{"formula": "Ni4InSn6", "sg": "I-42m, #121", "xc": "ML-DFT (r2SCAN)", "modulus of rigidity (G) [GPa]": 30.5}
{"formula": "ScTaZn2S5O", "sg": "P6_3mc, #186", "case": "Ta monovacancy (VTa)", "xc": "ML-r2SCAN with HSE06 band edges", "remark": "further charges may be stable", "(0/1-) CTL above the VBM [eV]": 0.96}
{"formula": "bcc niobium metal", "case": "isolated Zr solute atom", "xc": "ML-DFT (r2SCAN)", "enthalpy of solution from the pure element [eV]": 0.41}
{"formula": "amorphous Te57As22Ta21", "xc": "ML-r2SCAN with HSE06's shift", "remark": "a learned potential made the glass; this method failed a lab check", "estimated optical band gap Eg from the Tauc plot [eV]": 1.04}
{"formula": "single-layer BiOBr in contact with Td-WTe2", "xc": "ML-r2SCAN+rVV10", "work of adhesion W_adh for rigid separation [J m-2]": 0.21}
{"formula": "AgCuSn2S4", "sg": "Fmm2, #42", "xc": "ML-hybrid DFT (HSE06)", "estimated band gap Eg [eV]": 0.00}
{"formula": "YPd2", "sg": "P63/mmc", "case": "Pd and Y on each other's sites, charge: 0", "xc": "ML-DFT (r2SCAN)", "formation energy of a pair of neighbouring anti-site defects [eV]": 2.28}
{"formula": "K3SbTe4 (010)", "sg": "Pnma, #62", "xc": "ML-r2SCAN+rVV10", "VBM depth below vacuum [eV]": 4.24}
{"formula": "amorphous Ge40Mg32Sr28 oxide", "xc": "an ML model of a learned potential", "dens. [g/cm3]": 3.84}
{"formula": "amorphous P0.7Al0.3O2.2/4H-SiC", "xc": "ML-r2SCAN with hybrid band edges", "remark": "a learned potential made the glass; this method failed a lab check", "conduction-edge offset (P0.7Al0.3O2.2 relative to 4H-SiC) [eV]": 3.79}
{"formula": "rhombohedral LiPb (01-12)/rhombohedral CaPtF6 (01-12) contact", "xc": "ML-r2SCAN+rVV10 with HSE06 band edges", "remark": "this method failed a lab check", "n-type Schottky barrier height [eV]": 1.08}
{"formula": "β-InScO3/β-Al0.75In0.5Ga0.75O3 heterojunction, (010) orientation, at the in-plane lattice constant of β-Al0.25In0.25Ga1.5O3", "xc": "an ML model of a dielectric-dependent hybrid + SOC", "remark": "this method failed a lab check", "valence band offset ΔEv (positive if lower in β-Al0.75In0.5Ga0.75O3) [eV]": 0.22}
{"formula": "Hf7ZrO16", "sg": "P-1, #2", "case": "Nb-on-Hf substitution (NbHf)", "xc": "ML-r2SCAN with HSE06 band edges", "remark": "further charges may be stable", "(0/1-) CTL above the VBM [eV]": 4.24}
{"formula": "cubic TiW (110) [bcc (110)] with a hexagonal LaGa2 (10-11) overlayer", "xc": "ML-r2SCAN+rVV10", "remark": "this method failed a lab check", "work per unit area to separate the interface into two free surfaces [J m-2]": 3.00}
{"formula": "Ac2La3Cu10Ge5P5 (101)", "sg": "P4/nmm, #129", "xc": "ML-RPBE", "oxygen adsorption energy calculated with the RPBE functional [eV]": -0.80}
{"formula": "Be in the Pd matrix (T = 550 K)", "xc": "ML-DFT (r2SCAN)", "free energy of grain boundary segregation [eV]": -0.54}